Formula & Symmetry & Theory & ΣI_IR [km/mol] \\
\hline
tetragonal LiNdCu₂O₄ & P4/mmm & ML-PBEsol+U & 5373 \\